Estimates, from a fitted model

# ML-estimated lattice constant c [Å]; ML-estimated energy of formation [eV atom⁻¹]; ML-estimated volume per atom [Å³ per atom]; ML-estimated fusion temperature [K]
LiNi2O4 (I4_1/a) | 9.25, -1.30, 9.42, 1400
CsP3Se2O12 (P63) | 11.49, -1.90, 14.71, 840
YbHo3Mg7 (R-3c) | 13.44, -0.12, 26.6, 1100
Cs0.2K0.8HF2 (I4/mcm) | 7.83, -2.42, 14.89, 550
AlPPd5 (P4/mmm) | 6.52, -0.67, 14.43, 1500
Se4Al3 (P6/mmm) | 10.96, -1.10, 24.9, 1300
Mg3BaAlGaO7 (P6_3mc) | 15.74, -3.02, 12.28, 2000
RbYbAs2 (R-3m) | 16.50, -0.94, 28.6, 1300
Lu2GeI2 (R-3m) | 24.84, -1.27, 31.4, 1500
rubidium hexafluorotungstate(V) (RbWF6) (R-3) | 8.92, -2.83, 17.13, 620
NbNi5 (P6/mmm) | 3.999, -0.21, 11.93, 1600
YCuCdAs2 (P-3m1) | 6.67, -0.73, 21.1, 1400
Os2TlO (P63/mmc) | 7.97, -0.05, 15.41, 1500
Ba0.8Na0.2Fe2As2 (I4/mmm) | 14.55, -0.58, 20.2, 1500
LiSi6B6 (P6/mmm) | 8.51, -0.13, 12.10, 1600
Gd2Sb2Pd2O3 (I4/mmm) | 12.50, -2.05, 17.73, 1600
TbGa2Ni2 (I4/mmm) | 9.74, -0.61, 16.35, 1400
TbCuB (P6/mmm) | 5.83, -0.38, 15.48, 1400
KHoSe2 (R-3m) | 23.45, -1.99, 28.5, 1700
LiAlPdF6 (P-31c) | 8.71, -2.96, 11.04, 1100
Y2TeSe6 (P4_2/mnm) | 8.39, -1.22, 26.0, 1200
CeAgSi (P63/mmc) | 8.13, -0.56, 22.5, 1500
Pr2GaNiO6 (R-3c) | 13.52, -2.76, 11.47, 1800
LaO0.53F0.47MoSTe (P4/nmm) | 16.08, -1.96, 21.1, 1600
Nd3GaMnS7 (P6_3) | 5.89, -1.85, 21.9, 1600
manganese disilicide (MnSi2) (P6_222) | 6.44, -0.27, 12.05, 1500
Sc2GeBr2 (P-3m1) | 14.09, -1.57, 25.1, 1400
HoSi2Al2 (I4/mmm) | 7.84, -0.45, 19.66, 1400
La0.12Lu0.88 (R-3m) | 11.87, -0.11, 30.1, 1700
LuFePO (P4/nmm) | 8.45, -2.07, 14.26, 1900